Estimates, from a fitted model

Columns: ML-estimated average volume per atom [Å³]; ML-estimated bulk modulus [gigapascals]; ML-estimated formation enthalpy per atom [eV/atom]
NiH20Te2I2O14 = 11.13, 22.3, -0.93
Sc2AlNi2 = 16.15, 105, -0.59
Nd2As5Cl3 (P4/mnc) = 23.8, 54, -1.34
CsAuTe3 = 37.1, 17.1, -0.44
Ag2MnSnSe4 = 26.6, 45.1, -0.42
Cs3Fe2I7 = 42.9, 11.3, -1.10
Hf6P5 = 17.31, 158, -1.34
Er6PbBr10 (No. 2) = 31.2, 24.2, -1.82
Hf9MgMo4 = 20.3, 120, -0.12
BaSF6 (Fdd2) = 15.08, 31.4, -2.61
YbPtP2 = 17.31, 132, -1.06
NaHoCuSO6 = 12.38, 70, -2.22
Pr2Cu6Ge3 = 16.68, 99, -0.46
Cs2PbF4 = 24.4, 21.1, -2.66
La3Ge3H2 = 21.1, 73, -0.81
La5Hf2CuMo5O7 = 16.81, 140, -2.10
ErHSe = 16.52, 89, -1.55
CuMn2V (P4/mmm) = 13.01, 118, -0.09
BaH5SN6O4 (P21/c) = 11.08, 24.1, -0.71
Ca0.75Sr2.25VN3 (No. 63) = 18.12, 79, -1.09
KCo3F10 = 13.11, 39.2, -2.32
KSi3H4N9O3 (No. 2) = 12.14, 22.5, -0.71
NaV2ZnHO7 = 12.41, 53, -2.12
C15F15Ga3LaN9 = 16.83, 13.1, -0.96